Surrogate-model predictions

We ran ML-predicted r2SCAN+rVV10 on zinc-blende BeTe(110) covered by cubic RbCl(110) and found that its work of separation W_sep is 0.19 J/m2.